ML estimates for known or invented materials (not calculations)

Task: estimate the ML-r²SCAN+rVV10 result for 2L-ScSI (remark: this method failed a lab check).
Answer: work of adhesion 0.22 J/m^2

Q: What does ML-DFT-r2SCAN give for Mo₃Mg₂Cs₂O₁₂ (space group P2₁3, cubic)?
A: The E_form is -2.4 eV/atom.

Task: estimate the ML-DFT-HSE06 result for Ba₂GaO₇H₇ (space group C2/c, monoclinic).
Answer: ion-clamped dielectric constant 2.7

Q: What does ML-DFT-r2SCAN give for BaBe₅Zr₆B₁₂O₃₆ (space group C2, monoclinic)?
A: The E_form is -3.0 eV/atom.

Task: estimate the ML-DFT-r2SCAN result for amorphous indium-zirconium-silicon-boron alloy (41 at.% In, 24 at.% Zr, 14 at.% Si and 21 at.% B) (remark: a learned potential made the glass).
Answer: E_form -0.2 eV/atom

Q: What does an ML model of a dielectric-dependent hybrid + spin-orbit coupling give for the β-Al₁.₅In₀.₅O₃/β-Ga₂O₃ interface, strained to β-Al₀.₂₅Ga₁.₇₅O₃ (010) (remark: this method failed a lab check)?
A: The VBM of β-Al₁.₅In₀.₅O₃ relative to β-Ga₂O₃ is -0.2 eV.

Q: What does ML-DFT-r2SCAN give for amorphous La52Sr26Zr12Te10 oxide (remark: a learned potential made the glass)?
A: The static relative permittivity ε_r is 21.

Task: estimate the ML-DFT-r2SCAN result for PdDy₂GeO₆ (space group P2₁/m, monoclinic).
Answer: G 76 GPa